Estimates for ideal, clean interfaces

Calculations on the CaMg2Bi2(0001)/Ba2NF(0001) interface with ML-predicted r²SCAN+rVV10 yield a work per unit area to separate the interface into two free surfaces of 0.91 J m-2.
With ML-predicted r²SCAN+rVV10, we obtain for the TiN(100)/LuMg(100) interface a work per unit area to separate the interface into two free surfaces of 1.95 J m-2.
With ML-predicted r²SCAN+rVV10, we obtain for the Cu3Al(021)/AuBr(001) interface (remark: this method failed a lab check: work of separation) a work per unit area to separate the interface into two free surfaces of 0.5 J m-2.
With ML-predicted r²SCAN+rVV10, we obtain for I41/a CaWO4(101) on R-3m B6P(01-12) a work per unit area to separate the interface into two free surfaces of 1.05 J m-2.